crystal  symmetry  theory  specific heat cv at 298 K [J g⁻¹ K⁻¹]
AgO6TeW  #163  ML-r2SCAN  0.340
Co16Cr7Ga7Ni6Pt  #5  ML-r2SCAN  0.360